Approximate values from a learned model for known or invented materials

Formula; Functional; Interface energy [J/m²]
MoAl5 on ZnTe(110); ML-r2SCAN meta-GGA; 1.19
diamond (110)–Ca5Au3 interface; ML-r2SCAN meta-GGA; 3.97
6H-SiC (000-1)–LaC2 interface; ML-r2SCAN meta-GGA; 1.80
Si (110)–HfNi2Ga interface, with Sb segregated at the interface; ML-r2SCAN meta-GGA; 0.51
Cd2SeTe (110)–YCu2 interface; ML-r2SCAN meta-GGA; -0.90
AlN (10-10)–TaPt3 interface; ML-r2SCAN meta-GGA; 2.31
Si (110)–IrTe2 interface, with As segregated at the interface; ML-r2SCAN meta-GGA; 0.32
H-terminated diamond (100)–RhSn2 interface; ML-r2SCAN meta-GGA; 0.95
InAlP2 (110)–NbH2 interface; ML-r2SCAN meta-GGA; 0.93
IrSn2 on Si(001), with segregated Er; ML-r2SCAN meta-GGA; 0.33
CdSe (0001)–CaGe interface; ML-r2SCAN meta-GGA; -1.70
Ga2AsP (110)–Pt2Sn3 interface; ML-r2SCAN meta-GGA; 0.81
NbB2 on 3C-SiC(001); ML-r2SCAN meta-GGA; 2.05
Nb3Ga on β-Ga2O3(100); ML-r2SCAN meta-GGA; 0.40
GaP (110)–Sc interface; ML-r2SCAN meta-GGA; -3.11
CdTe (001)–YB12 interface; ML-r2SCAN meta-GGA; 1.64
BP (001)–ErAs interface; ML-r2SCAN meta-GGA; 1.39
Si (110)–La3Sn7 interface, with As segregated at the interface; ML-r2SCAN meta-GGA; 0.41
diamond (100)–ScNi interface; ML-r2SCAN meta-GGA; 2.66
AlSb (001)–VIr interface; ML-r2SCAN meta-GGA; 0.79
diamond (100)–Ti5Ge3 interface; ML-r2SCAN meta-GGA; 3.43
AlGaAs2 (001)–La2Sn5 interface; ML-r2SCAN meta-GGA; -0.02
AlN (10-10)–PtSn interface; ML-r2SCAN meta-GGA; 2.30
4H-SiC (0001)–ZrOs2 interface; ML-r2SCAN meta-GGA; 1.13